Estimates, from a fitted model

Columns: ML-estimated band gap energy [eV]; ML-estimated coefficient of linear thermal expansion [ppm/°C]; ML-estimated formation enthalpy [eV/atom]
Bi0.46Sc1.54Se2.3S0.7: 1.0 12.7 -1.53
Zn0.4Mg0.6Ga2O4: 4.8 7.5 -2.39
SnAg2BaO4: 2.1 11.1 -1.55
KFe0.7Al0.3F4: 3.8 17.0 -3.04
Al1.3Fe0.7O3 (R-3c): 2.7 7.9 -2.83
LaH1.2F1.8: 5.4 16.4 -3.00
TiIO: 1.7 15.3 -2.19
Os0.3Pd0.7S2: 0.79 9.2 -0.35
Ga2Na2SiS6: 3.6 14.0 -1.11
Nb5As7O30: 3.9 6.7 -1.99
Mg0.33Ga1.67O3: 5.2 6.2 -2.41
Ba4ZrAs4: 0.9 14.1 -1.29
Cd12Si17(B4O29)2: 5.4 7.3 -2.62
BiAlCa2O6: 2.9 9.8 -2.64
Lu5Al11O24: 6.8 7.3 -3.62
Sb2S0.9O2.1: 2.6 14.3 -1.12
KH3S2O6: 6.6 35.3 -1.33
Mn2Eu2S2O3 (I4/mmm): 1.4 12.0 -2.39
Ti0.15Zr0.85O2: 4.0 8.3 -3.68
Li6Zn2Cd7Ge3S18: 3.0 8.4 -0.94
TiY4S0.24Se3.76O4: 0.35 12.9 -2.90
CdTe0.5S0.5: 1.7 5.0 -0.62
ZrSi0.92Ge0.08O4: 6.9 3.6 -3.47
Li0.5Zn0.49Ge1.5Ga0.51N3: 3.4 5.9 -0.49